Rough figures, taken from calculations and perturbed at random

{"formula": "diamond (C)", "case": "nearest-neighbor pair of a carbon interstitial and substitutional arsenic on the carbon sublattice", "xc": "approximate HSE06", "transition level above valence band (+1/0) [eV]": 1.33}
{"formula": "h-BN", "sg": "P63/mmc", "case": "Be on B's site", "xc": "approximate HSE06", "0/-1 charge-state transition energy above the VBM [eV]": 0.95}